ML estimates for known or invented materials (not first-principles results).

At the ML-r²SCAN level, a-Hf₀.₈₆Zr₀.₁₄O₁.₁₁N₀.₆ (remark: a learned potential made the glass) shows a DC dielectric constant of 24.4.